All values below are estimates from a machine-learned model of what the named method would give, not calculations or measurements. Some random noise has been added.

For the Ni–Ni complex (Ni_Si–Niᵢ) in diamond cubic silicon (Fd3̄m, No. 227), the binding energy (positive if they attract) (between neutral defects) expected from ML-hybrid DFT (HSE06) is 1.8 eV.
In the case of the Au-S pair (AuGe–SSi) in zincblende SiGe (F4̄3m, ordered mixed crystal), the binding energy of the complex (neutral pair from neutral constituents, energy released on pairing) from ML-hybrid DFT (HSE06) is 2.15 eV.
Within ML-hybrid DFT (HSE06), the binding energy (> 0 is attractive) for neutral defects for a complex of Pt at an interstitial site and a substitutional Fe impurity (Pt$_\text{i}$–Fe$_\text{Si}$) in diamond cubic Si comes to 1.8 eV.
In the ML-hybrid DFT (HSE06) description of O on Ge's site next to interstitial vanadium in zinc-blende SiGe (F-43m, an ordered alloy), the complex binding energy (neutral pair from neutral constituents, > 0 is attractive) is 2.1 eV.
The ML-hybrid DFT (HSE06) E_bind for neutral pair from neutral constituents (energy released on pairing) for Re on Ge's site next to interstitial Ti in diamond-cubic Ge (Fd-3m) is 2.1 eV.
Note on Si-site Pt complexed with Ge-site Cu in zinc-blende SiGe (chemically ordered alloy): association energy for neutral defects (positive if bound) with ML-hybrid DFT (HSE06) is 0.4 eV.
In the case of a complex of interstitial vanadium and a manganese substitutional on silicon in zinc-blende Si$_{0.5}$Ge$_{0.5}$ (an ordered alloy), the binding energy (positive if they attract) (between neutral defects) from ML-hybrid DFT (HSE06) is 2.8 eV.
The sequential binding energy (energy with which the preformed neutral cluster holds one further neutral interstitial) that ML-hybrid DFT (HSE06) assigns to one N atom in an interstitial position bound to a vacancy whose nearest neighbours include one Sn in α-Ge is 2.7 eV.
The short answer is that the ML-hybrid DFT (HSE06) binding energy (positive if they attract) (between neutral defects) for N on Ge's site next to W on Ge's site in zinc-blende SiGe (F-43m, an ordered alloy) is 1.58 eV.
Note that the ML-hybrid DFT (HSE06) trapping energy (energy released when the neutral cluster binds one more neutral interstitial) for a single S2V defect in diamond cubic Si (Fd-3m, cubic) with F at an interstitial site attached is 2.7 eV.
Property: total cluster binding energy; system: the Ge2SeV complex in Si-I (remark: all defects neutral); ML-hybrid DFT (HSE06) value: 3.73 eV.
In the ML-hybrid DFT (HSE06) description of the Zn3SeV cluster in diamond-cubic Ge (Fd-3m, cubic) (remark: all defects neutral), the total cluster binding energy is 5.23 eV.
In ML-hybrid DFT (HSE06), the interstitial trapping energy (energy before capture minus energy after, neutral charge states throughout) associated with one W atom in an interstitial position attached to the vacancy-dopant cluster Mg4V in diamond cubic silicon is about 2.4 eV.
Question: For Ag on Ge's site next to Au on Ge's site in diamond-cubic Ge (Fd-3m), what is the binding energy for neutral pair from neutral constituents (energy released on pairing) in ML-hybrid DFT (HSE06)? Answer: about 0.62 eV.
With ML-hybrid DFT (HSE06), the pairing energy (neutral defects, > 0 is attractive) for the V$_{Si}$–Pd$_{Si}$ complex in zinc-blende SiGe (alloy with ordered site occupancy) is about 2.43 eV.
According to ML-hybrid DFT (HSE06), the interstitial-to-cluster binding energy for the vacancy-dopant cluster C3V in diamond-cubic Ge with a single C interstitial attached (remark: all defects neutral) equals 5.13 eV.
Modelling an extra Fe atom between lattice sites trapped by the vacancy-dopant cluster C4V in Si with ML-hybrid DFT (HSE06), one finds that the capture energy (drop in energy on adding one neutral interstitial to the neutral cluster) is 1.0 eV.
